# Machine-learning estimates for known or invented materials (not simulated directly)

Formula	Space group	Functional	Remark	Result
glassy Zr–Sb–Te–Se (19 at.% Zr, 33 at.% Sb, 25 at.% Te and 23 at.% Se)	-	ML-DFT (r2SCAN)	a learned potential made the glass	static dielectric constant 32.0
Sb3Ti on HfSiO4, with 7 O/nm² at the interface	-	ML-DFT (r2SCAN)	a learned potential made the glass	unrelaxed work of separation 1.78 J/m²
glassy Ge-Mg-O-N (cation ratio Ge:Mg = 52:48, N/(N+O) = 0.14)	-	an ML model of a learned potential	-	density 3.54 g/cm³
BaCsSn4	#10	ML-DFT (r2SCAN)	-	formation energy -0.46 eV per atom
Na3VTe4	#217	ML-r2SCAN+rVV10	-	hole mass 0.77 m_e
orthorhombic Ge2ON2 (110) grown on chalcopyrite AgAlTe2 (110)	-	ML-r2SCAN+rVV10	this method failed a lab check	work of separation 1.08 J/m²
GaAl7As8	Cm	ML-DFT (r2SCAN)	-	electronic permittivity 8.6
AgMg (110) on Ta-ended TaN (0001) (tungsten carbide type)	-	ML-r2SCAN+rVV10	this method failed a lab check	work of separation 3.35 J/m²
tetragonal ZnP2 (001)/cubic MgSe2 (100) heterostructure	-	ML-r2SCAN+rVV10 with HSE06 band edges	-	valence offset (film less substrate) 0.28 eV
Co (0001)/monolayer phosphorene contact	-	ML-r2SCAN+rVV10	-	unrelaxed work of separation 3.27 J/m²
monolayer SnO on Cr(110)	-	ML-r2SCAN+rVV10 with HSE06 band edges	this method failed a lab check	electron barrier 1.68 eV
As3P2NO15	#87	ML-r2SCAN+U	-	hole mass 6.3 m_e